# Approximate values from a learned model for known or invented materials

When the platinum (001)/vanadium disilicide (11−21) (C40 type) interface is calculated with ML-r2SCAN+rVV10 (remark: this method failed a lab check), the interfacial work of separation is 4.8 J m-2.
We ran ML-r2SCAN+rVV10 on the lanthanum (111)/C-ended Ti3AlC (001) (antiperovskite type) interface (remark: this method failed a lab check) and found that its interfacial work of separation is 2.5 J m-2.
When Na(110) on KCl(001) (rock salt structure) is calculated with ML-r2SCAN+rVV10 (remark: this method failed a lab check), the interfacial work of separation is 0.2 J m-2.
We ran ML-r2SCAN+rVV10 on the potassium (110)/magnesium fluoride (110) (rutile type) interface (remark: this method failed a lab check) and found that its interfacial work of separation is 0.4 J m-2.
When the gold (001)/magnesium fluoride (101) (rutile type) interface is calculated with ML-r2SCAN+rVV10 (remark: this method failed a lab check), the interfacial work of separation is 0.5 J m-2.
When the lead (111)/hafnium silicate (100) (zircon type) interface is calculated with ML-r2SCAN+rVV10 (remark: this method failed a lab check), the interfacial work of separation is 0.4 J m-2.
We ran ML-r2SCAN+rVV10 on RuAl(110) on LiTaO3(11−20) (lithium niobate structure) (remark: this method failed a lab check) and found that its interfacial work of separation is 1.6 J m-2.
When the ruthenium (0001)/Al-ended Nb2AlC (0001) (211 MAX type) interface is calculated with ML-r2SCAN+rVV10 (remark: this method failed a lab check), the interfacial work of separation is 4.9 J m-2.
We ran ML-r2SCAN+rVV10 on the ruthenium aluminide (110)/magnesium fluoride (101) (rutile type) interface (remark: this method failed a lab check) and found that its interfacial work of separation is 0.6 J m-2.
When Ni(001) on Mo2C(101) (ζ-Fe2N structure) is calculated with ML-r2SCAN+rVV10 (remark: this method failed a lab check), the interfacial work of separation is 4.3 J m-2.
We ran ML-r2SCAN+rVV10 on RuAl(110) on YPO4(100) (zircon structure) (remark: this method failed a lab check) and found that its interfacial work of separation is 0.8 J m-2.
We ran ML-r2SCAN+rVV10 on the AgMg (110)/ZrO2-ended barium zirconate (001) (cubic perovskite type) interface (remark: this method failed a lab check) and found that its interfacial work of separation is 1.0 J m-2.
We ran ML-r2SCAN+rVV10 on the chromium (110)/sodium oxide (111) (antifluorite type) interface (remark: this method failed a lab check) and found that its interfacial work of separation is 0.6 J m-2.
We ran ML-r2SCAN+rVV10 on the cadmium (0001)/B-ended ditungsten boride (001) (CuAl2 type) interface (remark: this method failed a lab check) and found that its interfacial work of separation is 1.6 J m-2.
We ran ML-r2SCAN+rVV10 on the cerium (111)/lanthanum indate (100) (orthorhombic perovskite type) interface (remark: this method failed a lab check) and found that its interfacial work of separation is 2.9 J m-2.
We ran ML-r2SCAN+rVV10 on the palladium (001)/molybdenum diboride (01−12) (rhombohedral molybdenum diboride type) interface (remark: this method failed a lab check) and found that its interfacial work of separation is 4.1 J m-2.